Output of a DFT surrogate:

MgBeHg₂Te₄ (112̄0) surface (R3̄m, #166) | ML-r2SCAN meta-GGA | specific surface energy: 0.17 J m-2
Ti2SnGeO8 (Cmmm), (110) surface | ML-r2SCAN meta-GGA | specific surface energy: 1.03 J m-2
NbMoO4 (Cmmm), (010) surface | ML-r²SCAN+U | specific surface energy: 0.93 J m-2
Ta6Cu5Ga (Immm), (010) surface | ML-r2SCAN meta-GGA | specific surface energy: 2.23 J m-2